About these data: all values are estimated by a machine-learned model of the named method and are neither calculated nor measured. Some random noise has been added.

In this work, the bulk-to-interface transfer energy (dopant energy at the best interface site minus that in the semiconductor) for one Be atom in place of a host Si atom at the Si(110) face beneath a layer of ErBi (remark: an idealized interface) at the ML-r2SCAN level is about -2.1 eV.
Estimated complex binding energy (sum of the two neutral formation energies minus that of the neutral pair) for the nearest-neighbour configuration of W at a site normally held by Ga and one Ca atom in place of a host Ga atom in wurtzite GaN (ML-HSE06): 1.1 eV.
The interfacial segregation energy that ML-r2SCAN assigns to the Be-on-Si substitution sitting between the Tl film and the SiGe(110) surface (remark: an idealized interface) is -0.73 eV.
The work of separation (relaxed, with the impurity staying on whichever surface gives the lower energy) obtained with ML-r2SCAN+rVV10 for a film of Cu(111) on Ti-ended Mn5Si3-type Ti5Si3(10-11) with 9.8 atoms of N per square nanometre at the interface (remark: this method has passed no lab check, and failed one on pairs that react) is 1.89 J/m2.
The ML-r2SCAN result for the work of adhesion (energy per area to part the interface into relaxed surfaces, leaving the impurity where the energy is lower) of the interface between Co(0001) and Li3PO4(110) (lithiophosphate structure) containing C at a dose of 5.2e14 cm^-2 (remark: not checked against measurements) is 0.21 J/m².
ML-HSE06 predicts the pair binding energy for a complex of the Ta interstitial and a single S atom replacing O at nearest-neighbour separation in InGaZnO4 (P2/m) (remark: all defects neutral) to be -0.6 eV.
System: the IrGa/SiGe(110) heterointerface hosting interstitial Li (remark: an idealized interface); functional: ML-r2SCAN; interface segregation energy (lowest-energy interface site minus semiconductor bulk site): about -1.1 eV.
